Estimates from a network trained on simulations for materials that may not exist (not calculations).

formula & symmetry & case & method & remark & result \\
\hline
BeGaSiP3 & Cc & - & ML-r2SCAN+rVV10 & - & bulk modulus K 97 GPa \\
CrVP & Pnma, #62 & neutral chromium vacancy defect (Va_Cr), chromium-rich environment & ML-DFT (r2SCAN) & - & defect formation enthalpy ΔHf 1.05 eV \\
PbSnO3/LaLuO3 heterojunction, strained to Ba0.5Pb0.5Zr0.5Sn0.5O3 (001) & - & - & an ML model of a dielectric-dependent hybrid with spin–orbit coupling & this method failed a lab check & ΔEc (LaLuO3 relative to PbSnO3) 3.48 eV \\
R-3m Ca2AsI(0001) on Pm-3m CsPbF3(100) & - & - & ML-r2SCAN+rVV10 with HSE06 band edges & - & ΔEv (Ca2AsI relative to CsPbF3) -0.36 eV \\
(VO)2(PO4)2·H2O & P-1 & (011) surface, from the bulk band edges & ML-hybrid DFT (HSE06) & - & E_vac − E_VBM 9.48 eV \\
Bi2CaSiO6 & R3, #146 & - & ML-DFT (r2SCAN) & without LO-TO splitting & highest phonon wavenumber at q = 0 (without LO–TO splitting) 731 cm⁻¹ \\
Pbam PbZrO3(100) on Imma Zn2SnO4(101) [spinel (111)] & - & - & ML-r2SCAN+rVV10 with HSE06 band edges & - & ΔEv (PbZrO3 relative to Zn2SnO4) 0.95 eV \\
scheelite-type silver perrhenate & - & - & ML-DFT (r2SCAN) & without LO-TO splitting & highest phonon wavenumber at q = 0 (without LO–TO splitting) 962 cm⁻¹ \\
amorphous SiO2/HfO2 with a mixed-oxide dipole layer (50% Tb, 50% U) & - & - & ML-DFT (r2SCAN) & a learned potential made the glass; this method failed a lab check; the HfO2 is largely crystalline & threshold voltage shift ΔVth -0.199 V \\
InTlO3 & P63/mmc, #194 & - & ML-hybrid DFT (HSE06) & - & high-frequency dielectric constant 4.72 \\
Al5Sr3 & P63/mmc, #194 & - & ML-DFT (r2SCAN) & - & estimated band gap 0.00 eV \\
In0.5Al0.375Ga0.125As/In0.5Al0.5As heterojunction, strained to InAs0.875P0.125 (001) & - & - & ML-HSE06 with spin–orbit coupling & this method failed a lab check & ΔEc (In0.5Al0.5As relative to In0.5Al0.375Ga0.125As) 0.17 eV \\